Estimated by a model fitted to DFT

| Compound | System | Theory | Migration barrier [eV] |
|---|---|---|---|
| zinc-blende GaP | mobile interstitial Hf, q = 0 | ML-predicted HSE06 | 1.54 |